According to ML-DFT (r2SCAN), HLa2O6Ru (P2_1/c, #14) has an electron effective mass m* of 4.9 m0.
At the ML-DFT (r2SCAN) level, the calcium cadmium phosphide Ca2CdP2 (P6_3/mmc, #194) shows an electron effective mass m* of 0.46 m0.
At the ML-DFT (r2SCAN) level, Li2MgGeO4 (lithium magnesium germanate) (Pmn2_1, #31) shows an electron effective mass m* of 0.47 m0.
According to ML-r²SCAN+rVV10, the calcium tin selenide Ca3SnSe4 (Pmm2, #25) has an electron effective mass m* of 0.238 m0.
According to ML-r²SCAN+rVV10, BaSr6Zn4Se2S9 (P3) has an electron effective mass m* of 0.32 m0.
At the ML-r²SCAN+rVV10 level, SrAl2Cl8 (strontium tetrachloroaluminate) (I4_1/acd, #142) shows an electron effective mass m* of 0.47 m0.
At the ML-r²SCAN, without spin-orbit coupling, over all directions level, ScBi15O24 (Pm) shows an electron effective mass m* of 0.47 m0.
According to ML-r²SCAN+rVV10, C15H12ClF2N3O3 (P-1) has an electron effective mass m* of 8.4 m0.
According to ML-DFT (r2SCAN), the potassium strontium beryllium antimonide K2SrBeSb2 (Pmc2_1, #26) has an electron effective mass m* of 0.51 m0.
At the ML-r²SCAN+rVV10 level, Ba2S8SiSnSr2 (P2_1/m, #11) shows an electron effective mass m* of 0.81 m0.
At the ML-DFT (r2SCAN) level, the strontium bismuth tantalum oxide Sr2BiTaO6 (P4mm, #99) shows an electron effective mass m* of 0.53 m0.
According to ML-DFT (r2SCAN), Sm3AlS6 (P-1) has an electron effective mass m* of 1.08 m0.
According to ML-r²SCAN+U, the lead neodymium nickel oxide PbNd2NiO5 (Immm, #71) has an electron effective mass m* of 0.69 m0.
According to ML-DFT (r2SCAN), K3Ca(CO3)(PO4) (P21/m) has an electron effective mass m* of 0.59 m0.
At the ML-r²SCAN+U level, the cesium rubidium manganese fluoride Cs3RbMn2F12 (P1, #1) shows an electron effective mass m* of 17.2 m0.
At the ML-r²SCAN+rVV10 level, Au2B3Br24Cu2Rb7 (P1, #1) shows an electron effective mass m* of 2.9 m0.
At the ML-DFT (r2SCAN) level, BaIrO10S2Sr2 (C2/c, #15) shows an electron effective mass m* of 13.1 m0.
According to ML-DFT (r2SCAN), Hf7O16Te (I4_1/a, #88) has an electron effective mass m* of 2.31 m0.
According to ML-r²SCAN+rVV10, C26H28In6O4S2 (P-1, #2) has an electron effective mass m* of 3.5 m0.
At the ML-DFT (r2SCAN) level, B2LaO6Sc (P2_1/m, #11) shows an electron effective mass m* of 7.8 m0.
According to ML-r²SCAN+U, CrO3 (P-42m) has an electron effective mass m* of 3.5 m0.
According to ML-DFT (r2SCAN), Y2AlCr2F15 (Pba2) has an electron effective mass m* of 7.0 m0.
According to ML-r²SCAN+rVV10, PbIF (Pnma) has an electron effective mass m* of 0.52 m0.
According to ML-r²SCAN+U, PbMnO3 (lead manganite) (C2/c, #15) has an electron effective mass m* of 1.28 m0.